Estimates, from a fitted model

For each compound: ML-estimated band gap E_g [electronvolts]; ML-estimated modulus of compression [gigapascals]; ML-estimated Debye temperature [K]
KIn0.06Y0.94S2, 3.87, 47.0, 322
Tb1.6La0.4GeB2O8, 5.65, 166, 530
FeNO4, 2.57, 40.5, 366
SrTa2BS3N7, 2.35, 53, 294
AgPrS2O8, 5.14, 66, 331
CsPb0.11Sn0.89Br3, 1.83, 17.3, 135
Ag2MnGeSe4, 1.53, 49.3, 182
Tl2SeBr6, 2.04, 19.3, 124
La2MgSiTe6, 1.03, 41.0, 189
MnAs4 (P-1, no. 2), 0.29, 85, 380
Cd0.184Hg0.016In2.4Ag0.4Te4, 0.69, 28.1, 160
SiPO2NF2, 7.27, 23.4, 389
Rb5AlS4, 3.33, 21.2, 171
BrGdH2O5, 4.95, 54, 302
Ba1.99Mg0.01HgS5, 2.42, 35.9, 195
Tl4Zn3Sb2P8S20, 2.38, 22.0, 186
CsSiBiO4, 3.92, 36.9, 257
Sr2HoNbO6, 3.91, 142, 445
Cs4SrBr6, 6.35, 13.9, 127
Ge0.1Pb0.9Se0.75S0.25, 0.31, 48.7, 173
In1.42Sb0.58O2.73S0.27, 2.79, 92, 305
In6S10Pb, 1.83, 56, 240
Y3CrTe6, 0.25, 48.1, 206
Mn2AlNbO6, 2.79, 168, 552